Machine-learning estimates, not calculations

[ML-estimated r²SCAN] zinc-blende InP (#216), S(i) diffusion, q=+2: migration barrier = 1.23 eV
[surrogate HSE06] alpha-quartz SiO2, As at the Si position paired with B at the Si position: binding energy (positive if they attract) (As_Si(+1) + B_Si(-1) → As_Si–B_Si(0)) = 1.44 eV
[ML-HSE06] β-Ga2O3, Re at the Ga position paired with a native O interstitial (remark: shallow levels aren't counted): transition level above valence band (+2/+1) = 2.13 eV
[ML-estimated HSE06] monoclinic HfO2, La at the Hf position paired with N at an interstitial site (remark: shallow levels aren't counted): transition level above valence band (-1/-2) = 2.87 eV
[ML-HSE06] β-Si3N4, Mg at the Si position paired with Zr at the Si position (remark: shallow levels aren't counted): transition level below conduction band (+1/0) = 5.62 eV
[surrogate HSE06] bixbyite In2O3 (#206), W at the In position paired with Co at an interstitial site: binding energy (positive if they attract) (between neutral defects) = -0.43 eV
[ML-HSE06] anatase TiO2 (I41/amd), F on O's site next to Li on Ti's site (remark: shallow levels aren't counted): transition level above valence band (+1/0) = 1.19 eV
[surrogate HSE06] monoclinic ZrO2, N at the O position paired with W at the Zr position: binding energy (positive if they attract) (N_O(+2) + W_Zr(+2) → N_O–W_Zr(+4)) = -0.43 eV
[ML-estimated HSE06] θ-Al2O3 (#12), Be at the Al position paired with P at the O position: binding energy (positive if they attract) (Be_Al(-1) + P_O(+1) → Be_Al–P_O(0)) = 1.31 eV
[ML-HSE06] hexagonal BN, vacant N site paired with Fe at an interstitial site: binding energy (positive if they attract) (between neutral defects) = 3.38 eV
[ML-estimated HSE06] wurtzite AlN (P63mc), interstitial Co next to interstitial O: binding energy (positive if they attract) (Fermi level at the conduction band's bottom) = 0.35 eV
[estimated HSE06] zinc-blende GaAs (F-43m), Nb on Ga's site next to Si on Ga's site: binding energy (positive if they attract) (between neutral defects) = 0.09 eV
[estimated HSE06] cubic Sc2O3 (#206), Te at the O position paired with Cr at an interstitial site: binding energy (positive if they attract) (Te_O(0) + Cr_i(+3) → Te_O–Cr_i(+3)) = 0.62 eV
[ML-predicted HSE06] cubic diamond (C), Ga at a substitutional site paired with a native C interstitial: binding energy (positive if they attract) (Ga_C(-1) + C_i(+1) → Ga_C–C_i(0)) = 2.84 eV
[ML-predicted HSE06] hexagonal GaN, As at the N position paired with Ti at the Ga position: binding energy (positive if they attract) (As_N(0) + Ti_Ga(0) → As_N–Ti_Ga(0)) = 0.29 eV
[ML-predicted HSE06] diamond cubic Si, Pd at a substitutional site paired with F at an interstitial site: binding energy (positive if they attract) (Fermi level at the valence band's top) = 0.4 eV